# Surrogate-model predictions for known or invented materials (not calculations)

formula  symmetry  functional  bulk modulus [GPa]
PtBi2FeZr2  I-42d  ML-r2SCAN+rVV10  130
Cu3Zr21Sb22As7  P63/m  ML-DFT (PBEsol)  97